Approximate values: calculated results with some random noise added.

Q: What is the approximate r2SCAN migration barrier E_m in the [0 1 0] direction for tungsten hopping between interstitial positions in orthorhombic YF3 (q = +2, unpaired electrons: 2)? A: 1.56 eV.
For platinum hopping between interstitial positions in rhombohedral TaLiO3 (q = 0), the migration barrier E_m in the [2 1 1] direction at the approximate r2SCAN level of theory is 0.49 eV.
The CBM of PbSe relative to Li3P for a PbSe(111)/Li3P(10-10) junction, according to approximate r²SCAN+rVV10 with HSE06 band edges, is 0.14 eV.
Our approximate HSE06 estimate of the double acceptor level (−2/−1) above E_v for Zn_Ga-Cd_Ga in 3C-GaP is 0.60 eV.
Based on approximate r²SCAN+rVV10 with HSE06 band edges, the VBM of MoS2 relative to BN for a BN/MoS2 heterobilayer (remark: this method failed a lab check: barrier for holes) is estimated at 0.35 eV.
For antimony hopping between interstitial positions in θ-Al2O3 (q = +5), the approximate r2SCAN migration barrier E_m in the [0 1 0] direction is 2.8 eV.
Checked the approximate r²SCAN with HSE06 band edges hole Schottky barrier for an YRh contact on Ge(110) (remark: this method failed its lab check) and got -0.2 eV.
The predicted electron SBH shift for the Sb-on-Ge defect in atomic layer 4 (site 3, next to 1 Ge and 3 Si atoms) of the Si0.5Ge0.5/amorphous Ti0.50(Si,Ge)0.50 junction, sample 6, using approximate HSE06 (VASP, unrelaxed), is about -0.7 eV.
Approximate r²SCAN+rVV10 with HSE06 band edges VBM of In2Se3-oct relative to CF for a CF/In2Se3-oct heterobilayer (remark: this method failed a lab check: barrier for holes): 2.1 eV.
Evaluating the Gibbs energy of GB segregation for the Co host with Ru solute at T = 400 K with approximate r2SCAN gives about -0.41 eV.
Question: For S migration by the interstitial mechanism in LiTaO3 (R3c, rhombohedral, charge -2) (remark: In r2SCAN a form with the displaced host atom further from the guest, or the host further rearranged, lies up to 0.3 eV below the lowest compact form; The lowest form's or the saddle's largest moves, in the smaller cell and then in HSE06, add up to over 0.8 Å, so HSE06's value is less sure), what is the upper-bound estimate of the three-dimensional migration energy barrier in approximate r2SCAN? Answer: about 1.02 eV.
Density functional theory with approximate r²SCAN+rVV10 with HSE06 band edges puts the CBM of Cu2WS4 relative to HfNBr for a Cu2WS4/HfNBr heterobilayer at about -0.27 eV.
When V_O-V_Hf in hafnium zirconium oxide HfZrO4 (Pc, monoclinic, ordered alloy) (remark: the host may rearrange around v_Hf–v_O(+1); the host may rearrange around v_Hf(-1); v_Hf can rearrange into a lower defect) is treated with approximate r2SCAN, the pairing energy (energy cost of separating the pair) for V_Hf^{-1} + V_O^{+2} → (V_Hf–V_O)^{+1} is 1.36 eV.
If approximate HSE06 + SOC is used for the InxGa1−xAs (x = 0.625)/InxAl1−xAs (x = 0.5625) interface on In0.5Ga0.5As(110), the resulting VBM of In0.625Ga0.375As relative to In0.5625Al0.4375As is 0.4 eV.
If approximate r2SCAN is used for Sb replacing Ge or Si at the interface between Si0.5Ge0.5 and the Si(111) substrate (1.95×10¹⁴ cm⁻²) (remark: the alloy is an ordered stand-in), the resulting ΔE (substituting for Ge in bulk Si0.5Ge0.5, relative to the main interface site) is about 0.07 eV.
Method: approximate dielectric-dependent hybrid + SOC; property: VBM of LaAlO3 relative to YGaO3; structure: LaAlO3/YGaO3 on LaAlO3(001); value: 0.37 eV.
The entry for Sc_Hf-Ga_Hf in hafnium zirconium oxide HfZrO4 (Pc, monoclinic, ordered alloy) (remark: the host may rearrange around Ga_Hf–Sc_Hf(0)) records the approximate r2SCAN metastable acceptor level (−1/0) above E_v as about 0.75 eV.
Using approximate HSE06, we find that the pairing energy (energy cost of separating the pair) for E_F = E_v + E_g/2 for Na_Cu-Cl_O in cuprite (Cu2O) is about 0.04 eV.
